Ba2MgH6 (R-3m); ML-r²SCAN+rVV10 shifted to the HSE06 gap; long-wavelength refractive index: 2.03
CuFePO6 (C2/c); ML-r²SCAN+U shifted to the HSE06 gap; long-wavelength refractive index: 2.54
ZrIrAs (R3); ML-r²SCAN shifted to the HSE06 gap + SOC; long-wavelength refractive index: 4.23
Rb2Ba(TeO3)2 (C2); ML-r²SCAN shifted to the HSE06 gap; long-wavelength refractive index: 1.77
Np2H2I3Cl (P3m1); ML-r²SCAN+rVV10 shifted to the HSE06 gap; long-wavelength refractive index: 2.19
Rb2Se2 (Immm); ML-r²SCAN shifted to the HSE06 gap; long-wavelength refractive index: 1.82
AcAlGe3Mo2O12 (P21); ML-r²SCAN+U shifted to the HSE06 gap; long-wavelength refractive index: 1.95
CsNaHf2Cl8 (P1); ML-r²SCAN+rVV10 shifted to the HSE06 gap; long-wavelength refractive index: 1.88
Ba6ZnNi5Si6O24 (P1); ML-r²SCAN+U shifted to the HSE06 gap; long-wavelength refractive index: 1.75
Tl2BaTi2O8 (R-3m); ML-r²SCAN shifted to the HSE06 gap; long-wavelength refractive index: 2.09
La3O2(AsO4) (Cmc21); ML-r²SCAN shifted to the HSE06 gap; long-wavelength refractive index: 1.96
KRa2PuTi6O14 (P21/c); ML-r²SCAN shifted to the HSE06 gap; long-wavelength refractive index: 2.34